Rough figures, taken from calculations and perturbed at random.

Next is Bi in place of As at the interface of In0.25Ga0.75As on GaAs(001) (1.56×10¹⁴ per cm²), where approximate r2SCAN meta-GGA puts the dopant energy in bulk In₀.₂₅Ga₀.₇₅As relative to bulk GaAs at about 0.05 eV.
The dopant energy in bulk In₀.₅Ga₀.₅P relative to bulk GaAs for substitutional Te on the As or P site at the In₀.₅Ga₀.₅P/GaAs(001) heterointerface (1.56×10¹⁴ per cm²), according to approximate r2SCAN meta-GGA, is about -0.04 eV.
Applied to the fluorine interstitial at the interface between In₀.₅Al₀.₅As and the In₀.₅Ga₀.₅As(001) substrate (1.44×10¹⁴ per cm²), approximate HSE06 hybrid DFT gives the dopant energy in bulk In₀.₅Al₀.₅As relative to bulk In₀.₅Ga₀.₅As as -0.65 eV.
The approximate r2SCAN meta-GGA number for the dopant energy in bulk Al₀.₅Ga₀.₅As relative to bulk GaAs of the copper interstitial at the interface between Al₀.₅Ga₀.₅As and the GaAs(001) substrate (1.56×10¹⁴ per cm²) is about -0.3 eV.
The approximate HSE06 hybrid DFT result for the partition energy in Si₀.₇₅Ge₀.₂₅ relative to Si of an interstitial O atom at the Si₀.₇₅Ge₀.₂₅-on-Si(110) interface (1.19×10¹⁴ per cm²) (remark: the alloy is an ordered stand-in) is about -0.19 eV.
Density functional theory with approximate r2SCAN meta-GGA puts the dopant energy in bulk In₀.₂₅Ga₀.₇₅As relative to bulk GaAs for Cu as an interstitial at the interface of In0.25Ga0.75As on GaAs(001) (1.56×10¹⁴ per cm²) at -0.2 eV.
[approximate HSE06 hybrid DFT] The partition energy in Si₀.₅Ge₀.₅ relative to Si for As substituting for Ge or Si at the Si₀.₅Ge₀.₅/Si(111) heterointerface (1.95×10¹⁴ per cm²) (remark: the alloy is an ordered stand-in) is about 0.0 eV.
Using approximate r2SCAN meta-GGA, we find that the solute energy difference (germanium interior minus silicon interior) for interstitial Na at the Ge/Si(111) interface (1.95×10¹⁴ per cm²) is -0.21 eV.
For interstitial O at the Si/Si₀.₇₅Ge₀.₂₅(001) interface (1.66×10¹⁴ per cm²) (remark: the alloy is an ordered stand-in; a nearly equal site gives another shift), the approximate r2SCAN meta-GGA E(solute in Si) − E(solute in Si₀.₇₅Ge₀.₂₅) is 0.1 eV.
We report the approximate HSE06 hybrid DFT dopant energy in bulk In₀.₅Ga₀.₅As relative to bulk InP for Fe in place of Ga or In at the interface of In0.5Ga0.5As on InP(001) (1.43×10¹⁴ per cm²) as about -0.01 eV.
Entry for interfacial As-site Sb in the In₀.₂₅Ga₀.₇₅As/GaAs(001) heterostructure (1.56×10¹⁴ per cm²): approximate r2SCAN meta-GGA dopant energy in bulk In₀.₂₅Ga₀.₇₅As relative to bulk GaAs = 0.1 eV.
The approximate HSE06 hybrid DFT functional places the partition energy in GaP relative to Si for an interstitial Cu atom at the GaP-on-Si(001) interface (1.69×10¹⁴ per cm²) at about 0.55 eV.
At the approximate r2SCAN meta-GGA level, the dopant energy in bulk AlN relative to bulk GaN for substitutional Sn on the Al or Ga site at the AlN/GaN(0001) heterointerface (2.85×10¹⁴ per cm²) is about 0.45 eV.
The approximate r2SCAN meta-GGA result for the E(solute in Ge) − E(solute in Si₀.₂₅Ge₀.₇₅) of substitutional B on Ge or Si sites at the Ge/Si₀.₂₅Ge₀.₇₅(001) interface (1.59×10¹⁴ per cm²) (remark: the alloy is an ordered stand-in) is about -0.14 eV.
Turning to interfacial N-site C in the Al₀.₂₅Ga₀.₇₅N/GaN(0001) heterostructure (2.85×10¹⁴ per cm²), the approximate r2SCAN meta-GGA dopant energy in bulk Al₀.₂₅Ga₀.₇₅N relative to bulk GaN amounts to 0.37 eV.
With exchange and correlation described by approximate r2SCAN meta-GGA, the partition energy in Si₀.₅Ge₀.₅ relative to Ge for Si₀.₅Ge₀.₅ on Ge(001) with a substitutional Ga impurity (Ge or Si site) at the interface (1.55×10¹⁴ per cm²) (remark: the alloy is an ordered stand-in) is about 0.26 eV.
For the partition energy in Si₀.₇₅Ge₀.₂₅ relative to Si of In substituting for Ge or Si at the Si₀.₇₅Ge₀.₂₅/Si(110) heterointerface (1.19×10¹⁴ per cm²) (remark: the alloy is an ordered stand-in), approximate HSE06 hybrid DFT yields -0.2 eV.
The approximate HSE06 hybrid DFT result for the solute energy difference (germanium interior minus silicon interior) of substitutional B on Ge or Si sites at the Ge/Si(111) interface (1.95×10¹⁴ per cm²) is about -0.69 eV.
